formula, symmetry, theory, remark, result
amorphous TiO2-La2O3-SiO2 (molar ratio 79.3:14.9:5.7), -, ML-r2SCAN+rVV10, a learned potential made the glass, mass density 4.62 g cm⁻³
Be4Te3S, P-43m, ML-r2SCAN and r2SCAN+rVV10, -, high-frequency relative permittivity 6.44
CsAgFeF6, No. 62, ML-hybrid DFT (HSE06), -, high-frequency relative permittivity 2.65
Al3Zr on amorphous SiO2, -, ML-DFT (r2SCAN), a learned potential made the glass, unrelaxed work of separation 0.79 J m-2
FeNi5Al4(001), No. 123, ML-DFT (r2SCAN), -, surface formation energy 2.42 J m-2
CaSiP2, P-62c, ML-DFT (r2SCAN), -, static dielectric constant 15.8
Y5Al, No. 12, ML-DFT (r2SCAN), -, predicted VBM–CBM gap 0.00 eV
Bi4S3Se3 bilayer, -, ML-r2SCAN+rVV10, this method failed a lab check, work of separation W_sep 0.286 J m-2
Si(OH)Br, No. 2, ML-r2SCAN+rVV10, -, predicted VBM–CBM gap 5.28 eV
Zn3Cd2H5N15, P-4m2, ML-hybrid DFT (HSE06), -, predicted VBM–CBM gap 3.74 eV
VPt3/Ga2AsP (001) interface, -, ML-DFT (r2SCAN), -, interfacial energy per unit area (γ_int) 0.50 J m-2
orthorhombic YSi (010)/orthorhombic CuTe (001) interface, -, ML-r2SCAN+rVV10, this method failed a lab check, W_sep 1.26 J m-2